rhombohedral HfAl3Cr6Te2O12 (No. 160) by ML-r2SCAN => bulk/shear modulus ratio 2.05
hexagonal Hf2CoAl3 (No. 194) by ML-r2SCAN => bulk/shear modulus ratio 1.33